Zn0.3944Pt0.5916Te0.755Sb0.259 has an ML-estimated bandgap of approximately 0.09 eV.